{"compound": "Mg4Fe2Te3Br6O9", "space_group": "P-1", "method": "ML-r²SCAN", "electron band mass [m_0]": 4.0}
{"compound": "Sn4B6O13", "space_group": "#217", "method": "ML-r²SCAN", "electron band mass [m_0]": 1.20}
{"compound": "C18H16ClNO", "space_group": "#4", "method": "ML-r²SCAN+rVV10", "electron band mass [m_0]": 6.5}
{"compound": "TaCaSbO6", "space_group": "#102", "method": "ML-r²SCAN+U", "electron band mass [m_0]": 0.80}
{"compound": "C4H8N4", "space_group": "P21/c", "method": "ML-r²SCAN+rVV10", "electron band mass [m_0]": 2.53}
{"compound": "Sr2CoMoO6", "space_group": "P-1", "method": "ML-r²SCAN+U", "electron band mass [m_0]": 2.16}
{"compound": "CsAuS", "space_group": "P21/c", "method": "ML-r²SCAN", "electron band mass [m_0]": 0.52}
{"compound": "HgTiCl6", "space_group": "#148", "method": "ML-r²SCAN", "electron band mass [m_0]": 2.63}
{"compound": "P4S10", "space_group": "#146", "method": "ML-r²SCAN", "electron band mass [m_0]": 1.99}
{"compound": "ZnSbAsO6", "space_group": "P-31c", "method": "ML-r²SCAN", "electron band mass [m_0]": 0.273}
{"compound": "RbNaAl2H8", "space_group": "#9", "method": "ML-r²SCAN", "electron band mass [m_0]": 0.73}
{"compound": "CaSb2I2", "space_group": "#166", "system": "carriers: electrons", "method": "ML-HSE06 with spin-orbit coupling where it matters, over all directions", "electron band mass [m_0]": 0.33}
{"compound": "Mg14CoVO16", "space_group": "#47", "method": "ML-r²SCAN+U", "electron band mass [m_0]": 19.2}
{"compound": "Rb2Ga6CuOs2O16", "space_group": "#146", "method": "ML-r²SCAN", "electron band mass [m_0]": 8.4}
{"compound": "Y2ScInTe3S3", "space_group": "P21/c", "method": "ML-r²SCAN+rVV10", "electron band mass [m_0]": 0.88}
{"compound": "MgCSO3F3", "space_group": "#2", "method": "ML-r²SCAN+rVV10", "electron band mass [m_0]": 5.7}